Surrogate-model predictions

Within ML-estimated HSE06 hybrid DFT, Ba on Si's site next to Sn on Si's site in α-quartz SiO2 in P3221 (remark: shallow levels aren't counted) is found to have a (2+/+) CTL above the VBM of 0.49 eV.
A B–Fe defect pair (B_Hf–Feᵢ) in monoclinic hafnium dioxide in No. 14 was studied in surrogate HSE06 hybrid DFT (remark: shallow levels aren't counted), where its (4+/3+) CTL above the VBM equals 0.15 eV.
Within ML-predicted HSE06 hybrid DFT, a defect pair of a missing C atom and vanadium in an interstitial position in 3C-carborundum in No. 216 (remark: shallow levels aren't counted) is found to have a (2+/+) CTL above the VBM of 1.15 eV.
An Y–Zr defect pair (Y_Zr–Zrᵢ) in monoclinic ordered Hf₀.₅Zr₀.₅O₂ in No. 7 (an ordered alloy) was studied in ML-predicted HSE06 hybrid DFT (remark: shallow levels aren't counted), where its (+/0) CTL above the VBM equals 4.48 eV.
Within estimated HSE06 hybrid DFT, a Ge–Ni defect pair (Ge_Al–Ni_Al) in alpha-aluminium oxide in No. 167 (remark: shallow levels aren't counted) is found to have a (0/2−) CTL above the VBM of 5.94 eV.
Fe on Ga's site next to interstitial Cr in wurtzite GaN in P63mc was studied in ML-predicted HSE06 hybrid DFT (remark: shallow levels aren't counted), where its (3+/2+) CTL above the VBM equals 0.42 eV.